Estimated by a model fitted to DFT

At the surrogate HSE06 level, B on Si's site next to Sr on Si's site in diamond cubic Si (Fd-3m) (remark: shallow levels aren't counted) shows a (+1/0) CTL above the VBM of 0.39 eV.